Estimated by a model fitted to DFT

- Im-3m W(110) deposited on Fm-3m Pd(100): ML-estimated r2SCAN+rVV10 interface separation energy 5.29 J/m^2
- I4_1/amd Mo2N(101) deposited on P6_3/mmc CuAlO2(11-20): ML-estimated r2SCAN+rVV10 (remark: this method failed a lab check: work of separation) interface separation energy 2.17 J/m^2